Surrogate-model predictions

ML-r2SCAN+rVV10 predicts that Pm-3m PrMg(100) on Pm-3m ZrIr3(111) has a work of separation of 3.5 J m-2.
ML-r2SCAN+rVV10 gives P63/mmc AlTi4N3(0001) on Fm-3m Ir(100) a work of separation of 6.7 J m-2.
ML-r2SCAN+rVV10 predicts that Pm-3m PaIr3(110) on Pnnm PtO2(100) (remark: this method failed a lab check: work of separation) has a work of separation of 4.5 J m-2.
ML-r2SCAN+rVV10 gives TiN(001) on InTaO4(−111) (wolframite structure) (remark: this method failed a lab check: a work of adhesion's change between two substrates) a work of separation of 1.5 J m-2.
ML-r2SCAN+rVV10 predicts that P-3m1 SrMg2Sb2(0001) on P4/nmm SrHBr(001) has a work of separation of 0.3 J m-2.
ML-r2SCAN+rVV10 predicts that Fm-3m Pt(100) on I-42m Cu2ZnGeSe4(101) (remark: this method failed a lab check: work of separation) has a work of separation of 2.5 J m-2.
ML-r2SCAN+rVV10 gives P3121 GeO2(10-10) on Fm-3m YN(100) a work of separation of 2 J m-2.
ML-r2SCAN+rVV10 predicts that a tetragonal Ta3B2 (111)/cubic YPt3 (110) stack has a work of separation of 5.2 J m-2.
ML-r2SCAN+rVV10 predicts that an orthorhombic CaAg (001)/tetragonal RuIn3 (101) stack (remark: this method failed a lab check: work of separation) has a work of separation of 1.8 J m-2.
ML-r2SCAN+rVV10 predicts that a cubic LaRh2 (111)/cubic ZrO2 (111) stack (remark: this method failed a lab check: work of separation) has a work of separation of 1.6 J m-2.
ML-r2SCAN+rVV10 gives Im-3m Ta(100) on I4/mcm TiSb2(101) a work of separation of 3.3 J m-2.
ML-r2SCAN+rVV10 gives an orthorhombic Cu2GeTe3 (010)/pyrochlore Gd2Ti2O7 (110) stack (remark: this method failed a lab check: work of separation) a work of separation of 0.4 J m-2.
ML-r2SCAN+rVV10 predicts that a rhombohedral KTbS2 (0001)/β-ThCl4 (101) stack has a work of separation of 0.2 J m-2.
ML-r2SCAN+rVV10 predicts that a B2 ErMg (111)/tetragonal GeO2 (101) stack (remark: this method failed a lab check: work of separation) has a work of separation of 4.2 J m-2.
ML-r2SCAN+rVV10 predicts that a hexagonal SrAg5 (0001)/CsCl-type SmRh (111) stack has a work of separation of 2.2 J m-2.
ML-r2SCAN+rVV10 predicts that Pnma PbCl2(001) on F-43m AlSb(111)A has a work of separation of 0.9 J m-2.
ML-r2SCAN+rVV10 gives an orthorhombic Ir2Si (001)/L12 NbRh3 (100) stack a work of separation of 4.7 J m-2.
ML-r2SCAN+rVV10 gives a monoclinic CuAl (001)/β-ThCl4 (001) stack (remark: this method failed a lab check: work of separation) a work of separation of 0.6 J m-2.
ML-r2SCAN+rVV10 predicts that Fm-3m HfO2(110) on Pmc21 ScAlN2(110) [wurtzite (10-10)] has a work of separation of 2.4 J m-2.
ML-r2SCAN+rVV10 gives a bcc Nb (110)/hexagonal LaSeF (10-10) stack (remark: this method failed a lab check: work of separation) a work of separation of 0.8 J m-2.
ML-r2SCAN+rVV10 gives P-6m2 WC(10-10) on P21/c As2S3(010) (remark: this method failed a lab check: work of separation) a work of separation of 0.7 J m-2.
ML-r2SCAN+rVV10 predicts that Nb2C (01−11) with a Cr (110) overlayer (remark: this method has passed no lab check, and failed one on pairs that react) has a work of separation of 4.1 J m-2.
ML-r2SCAN+rVV10 gives I4/mcm SrS2(112) on C2/m Zn2V2O7(110) a work of separation of 1 J m-2.
ML-r2SCAN+rVV10 predicts that a Heusler Co2FeSi (111)/tetragonal BaHI (001) stack (remark: this method failed a lab check: work of separation) has a work of separation of 0.5 J m-2.